Output of a DFT surrogate for real and hypothetical materials (not simulated directly):

rhombohedral Y2Ag5Zn12 (R-3m, #166) by ML-r2SCAN → interband imaginary permittivity ε″ at 0.5 eV 143
tetragonal Mg2Zn9Ru (P4/mbm, #127) by ML-r2SCAN → interband imaginary permittivity ε″ at 0.5 eV 83
Zr4VBi2N (P-3m1) by ML-r2SCAN → interband imaginary permittivity ε″ at 0.5 eV 48
orthorhombic RhCoPt4 (Pmma, #51) by ML-r2SCAN → interband imaginary permittivity ε″ at 0.5 eV 143
tetragonal Sc4Co2AgZn (P42/mmc, #131) by ML-r2SCAN → interband imaginary permittivity ε″ at 0.5 eV 47
monoclinic ordered PdGa0.5Al0.5 (P21, #4) by ML-r2SCAN → interband imaginary permittivity ε″ at 0.5 eV 27
rhombohedral SrPt2Ga (R-3m, #166) by ML-r2SCAN → interband imaginary permittivity ε″ at 0.5 eV 64
YAu2Si2 (I4/mmm) by ML-r2SCAN → interband imaginary permittivity ε″ at 0.5 eV 18